| Compound | Symmetry | Case | Functional | Remark | Result |
|---|---|---|---|---|---|
| GeI$_2$ | P6$_3$/m, hexagonal | interstitial hydrogen atom (H$_{\mathrm{i}}$) | an ML model of the study of a defect (r²SCAN+rVV10, against HSE06's band edges) | further charges may be stable | E$_f$(defect) at E$_F$ = (E$_V$ + E$_C$)/2 for the most favorable chemical potentials 1.5 eV |
| Fe$_{40}$La$_{17}$Nb$_{14}$P$_{29}$ glass (at.%) | - | - | ML-DFT (r2SCAN) | a learned potential made the glass | per-atom formation energy -0.5 eV/atom |
| hexagonal CdS(11$\bar{2}$0)/orthorhombic Si$_2$N$_2$O(110) interface | - | - | ML-r²SCAN+rVV10 with HSE06 band edges | - | VBM of the film relative to the substrate 0.7 eV |
| Tl$_2$In$_2$Tc$_4$O$_{13}$ | Pbca, orthorhombic | - | ML-DFT (r2SCAN) | - | G-modulus 61 GPa |
| Mn$_3$Be gate on Al$_2$O$_3$ | - | - | ML-DFT (r2SCAN) | a learned potential made the glass; this method failed a lab check | effective work function (EWF) 4.1 eV |
| Ba$_3$AlSb$_3$ | Cmce, orthorhombic | - | ML-r²SCAN and r²SCAN+rVV10 | - | static dielectric constant κ 18 |
| amorphous SiO2/HfO2 with an oxide layer of 75% Be and 25% Sn | - | - | ML-DFT (r2SCAN) | a learned potential made the glass; this method failed a lab check; the HfO2 is largely crystalline | V$_t$ shift 0.06 V |
| (100) Ca$_2$SiO$_4$ surface | Fd$\bar{3}$m, cubic | - | ML-r²SCAN+rVV10 | - | IP 5.4 eV |
| GaP/Al$_{0.25}$Ga$_{0.75}$As$_{0.25}$P$_{0.75}$ heterojunction on AlAs$_{0.25}$P$_{0.75}$(001) | - | - | ML-HSE06 + SOC | this method failed a lab check | VBM of the first layer relative to the second layer 0.1 eV |
| CsTlHg$_2$Se$_4$ | I222, orthorhombic | - | ML-DFT (r2SCAN) | - | high-frequency dielectric constant 6.0 |
| Ca3FeSi2O8 | Pmc21 | - | ML-r²SCAN+U | without LO-TO splitting | highest phonon wavenumber at q = 0 (without LO–TO splitting) 1001 1/cm |
| Sc$_7$O$_6$(O$_2$)$_5$ | C2/m, monoclinic | - | ML-hybrid DFT (HSE06) | - | estimated bandgap energy 1.7 eV |
| rhombohedral B$_{13}$C$_2$(0001)/413 MAX phase AlTi$_4$N$_3$(0001) interface | - | - | ML-r²SCAN+rVV10 | this method failed a lab check | interface separation energy 5.8 J m-2 |
| ScTiS$_2$N | Cc, monoclinic | - | ML-r²SCAN, quasi-harmonic to first order | - | r2SCAN-calculated average linear thermal expansivity at T = 300 K 10 ×10⁻⁶ K⁻¹ |
| Fe2TcGe3As3Pd11 | I4/mmm | - | ML-DFT (r2SCAN) | - | estimated bandgap energy 0.0 eV |
| monoclinic ZrS$_3$(001)/monoclinic TaON(100) interface | - | - | ML-r²SCAN+rVV10 | this method failed a lab check | interface separation energy 0.3 J m-2 |